Estimates for ideal, clean interfaces

Task: estimate the ML-predicted r2SCAN+rVV10 result for an Im-3m tungsten (110)/P63/mmc Ta2GaC (0001) junction.
Answer: work per unit area to separate the interface into two free surfaces 5.86 J/m^2

Task: estimate the ML-predicted r2SCAN+rVV10 result for an I4/mcm Hf2Ge (211)/Fm-3m zirconium carbide (100) junction.
Answer: work per unit area to separate the interface into two free surfaces 2.47 J/m^2